Read every value below as a machine-learned estimate of what the stated method would give, not as a calculation or measurement. Some random noise has been added.

Applied to an overlayer of Au(111) on rutile-type SnO2(110) with 1.2e15 atoms/cm² of Al at the buried interface (remark: not checked against measurements), ML-r2SCAN gives the relaxed adhesion energy (work per area to split the interface, minimized over which surface keeps the impurity) as about 1.7 J/m².
Q: What is the ML-r2SCAN+rVV10 relaxed work of separation (cost per unit area of detaching the film, with the impurity on the more favourable face) for Sn(100) bonded to CoSi2(110) (fluorite structure) with O at a dose of 5.9e14 cm^-2 in between (remark: this method has passed no lab check, and failed one on pairs that react)? A: 1.2 J/m².
Within the ML-r2SCAN approximation, the work of separation (relaxed, with the impurity staying on whichever surface gives the lower energy) for a layer of RuAl(110) on a substrate of TaB(111) (CrB structure) with 0.44 ML of B sandwiched between them (remark: not checked against measurements) takes the value 4.22 J/m².
For the NiAl(110)/fluorite-type NiSi2(110) interface after the addition of O at 0.44 monolayer coverage (remark: this method has passed no lab check, and failed one on pairs that react), we find the ML-r2SCAN+rVV10 separation energy per unit area (after relaxation, impurity kept on the side that minimizes the energy) to be about 1.1 J/m².
The table lists the ML-r2SCAN relaxed separation energy per unit area for the Hf(0001)/LiCl(001) (rock salt structure) boundary decorated with 4.7e14 atoms/cm² of C (remark: not checked against measurements) as 0.58 J/m².
